Estimated by a model fitted to DFT

crystal; method; remark; work of separation [J/m²]
BaSe (100) grown on BaSnO3 (100); ML-r²SCAN+rVV10; -; 0.87
Nb2B3 (010) grown on Mg (0001); ML-r²SCAN+rVV10; -; 2.67
NiSb2 (101) grown on Er2O2Se (0001); ML-r²SCAN+rVV10; this method failed a lab check: work of separation; 0.59
ZrGe (110) grown on NdPdBi (110); ML-r²SCAN+rVV10; this method failed a lab check: work of separation; 1.77
TiSi2 (010) [Cmcm] grown on Pd3S (001); ML-r²SCAN+rVV10; -; 3.36
ZrMo2 (100) grown on InAs (100); ML-r²SCAN+rVV10; this method failed a lab check: work of separation; 3.13
TiGe2 (111) grown on Mo2N (100); ML-r²SCAN+rVV10; -; 2.7
HfC (100) grown on GeF2 (011); ML-r²SCAN+rVV10; this method failed a lab check: work of separation; 1.4
ZrC (100) grown on Bi2MgO6 (110); ML-r²SCAN+rVV10; this method failed a lab check: work of separation; 5.47
SiO2 (001) [I-42d] grown on Zn3Mo2O9 (101); ML-r²SCAN+rVV10; -; 1.3
Pm-3m YPt3(100) on P4mm PbTiO3(100); ML-r²SCAN+rVV10; this method failed a lab check: work of separation; 2.83
Tl(0001) on TiAl-ended Ti3AlC(001) (antiperovskite structure); ML-r²SCAN+rVV10; this method has passed no lab check, and failed one on pairs that react; 1.62
Y2BiO2 (101) grown on TiO2 (100) [P4_2/mnm]; ML-r²SCAN+rVV10; this method failed a lab check: work of separation; 1.64
Al (111)/Ti2N (101) interface; ML-r²SCAN+rVV10; this method has passed no lab check, and failed one on pairs that react; 2.67
V (110)/B-ended MgB2 (0001) interface; ML-r²SCAN+rVV10; this method has passed no lab check, and failed one on pairs that react; 6.99
Ru5Si3 (010) grown on AgCuS (110); ML-r²SCAN+rVV10; this method failed a lab check: work of separation; 2.46